Machine-learning estimates for possibly hypothetical materials (not calculations).

ML-HSE06 with spin-orbit coupling where it matters, averaged at 300 K, over all directions run on AgCoSe2 in P63/mmc, hexagonal, carriers: both finished: mean hole mass in HSE06 = 1.30 mₑ
ML-r2SCAN+rVV10 run on P14H20In2O2S in P21, monoclinic finished: hole mass = 4.7 m_e
ML-r²SCAN run on Sc2SnS5 in Imm2, orthorhombic finished: hole mass = 0.89 m_e
ML-r²SCAN run on FeCu3AsRhO8 in R-3m, rhombohedral finished: hole mass = 4.8 m_e
ML-r2SCAN+rVV10 run on PbDyCuTe3 in Cmcm, orthorhombic finished: hole mass = 0.49 m_e
ML-r²SCAN run on scheelite-type NaSmW2O8 in I-4, tetragonal finished: hole mass = 3.5 m_e
ML-r2SCAN+U run on Na2MoF5 in C2/c, monoclinic finished: hole mass = 19.4 m_e
ML-r2SCAN+U run on cubic Zn2Ti3O8 finished: hole mass = 4.5 m_e
ML-r2SCAN+rVV10 run on C8H9Ti3O2 in P1 finished: hole mass = 9.0 m_e
ML-r²SCAN run on La5As2O10F in Pbam finished: hole mass = 4.8 m_e
ML-r²SCAN run on LaTaN2S in P4mm finished: hole mass = 0.82 m_e
ML-r2SCAN+rVV10 run on Er6NiI10 in P-1 finished: hole mass = 1.44 m_e
ML-r²SCAN run on Zn4Ta2O9 in Pbcn, orthorhombic finished: hole mass = 2.49 m_e
ML-r2SCAN+U run on LaGaMoO6 in P-31c, trigonal finished: hole mass = 3.2 m_e
ML-r²SCAN run on CsBi(SeO4)2 in R-3, rhombohedral finished: hole mass = 7.3 m_e
ML-r²SCAN run on YScSiO5 in C2/c, monoclinic finished: hole mass = 2.37 m_e